According to ML-r²SCAN+rVV10, Pm-3m LuMg(111) on Fd-3m ZrW2(111) (remark: this method failed a lab check) has a work per unit area to separate the interface into two free surfaces of 4.48 J/m2.